Rough figures, taken from calculations and perturbed at random

Crystal & Symmetry & System & Functional & Remark & Result \\
\hline
zinc-blende InP & F-43m & substitutional Be on the In sublattice paired with Cd at an In site & approximate HSE06 & the host may rearrange around Be_In–Cd_In(0) & transition level above valence band (0/-2) 0.16 eV \\
alpha-quartz SiO2 & P3221 & F_O-V_O pair & approximate HSE06 & - & (+1/0) level measured from the valence band maximum 4.88 eV \\
silicon & - & substitutional P on the Si site and one C atom in place of a host Si atom side by side & approximate HSE06 & - & binding energy for C_Si(0) + P_Si(+1) + 2 e⁻ → C_Si–P_Si(-1) 0.05 eV \\
HfZrO4 & Pc & C substituting for O and a single Ta atom replacing Hf on neighbouring sites, an ordered alloy & approximate HSE06 & - & complex binding energy for total charge -1 1.27 eV \\
wurtzite ZnO & P63mc & N on O's site next to Sn on Zn's site & approximate HSE06 & - & binding energy when E_F lies at mid-gap 2.06 eV \\
beta-Ga2O3 & - & nearest-neighbour pair of the V_Ga defect and F substituting for O & approximate HSE06 & - & +1/0 ionization level above the VBM 0.87 eV \\
wurtzite GaN & - & As substituting for N immediately neighbouring the F_i defect & approximate HSE06 & As_N–F_i can rearrange into a lower defect; F_i can rearrange into a lower defect & binding energy of the complex formed via As_N(0) + F_i(-1) → As_N–F_i(-1) -0.1 eV \\
Sc2O3 & Ia-3 & Fe interstitial in the +1 charge state, bixbyite, unpaired electrons: 3 & approximate r2SCAN & - & migration energy (in all three dimensions) 0.71 eV \\
4H-SiC & - & one Ge atom in place of a host Si atom immediately neighbouring an extra F atom between lattice sites & approximate HSE06 & - & association energy for Ge_Si(0) + F_i(-1) → Ge_Si–F_i(-1) 0.18 eV \\
baddeleyite (ZrO2) & - & V_Zr vacancy & approximate HSE06 & the host may rearrange around v_Zr(-1); v_Zr can rearrange into a lower defect & ε(-1/-4) above the valence band maximum 1.64 eV \\
α-Ge & - & Sb-on-Ge substitution immediately neighbouring substitutional Sb on the Ge site & approximate HSE06 & - & binding energy for all-neutral constituents -0.57 eV \\
tetragonal SrTiO3 & - & complex of aluminum replacing a titanium atom and a strontium vacancy & approximate HSE06 & sensitive to the host's soft mode; the perfect host can distort, which the reference lacks; the host may rearrange around Al_Ti–v_Sr(0) & transition level above valence band (0/-3) 0.66 eV \\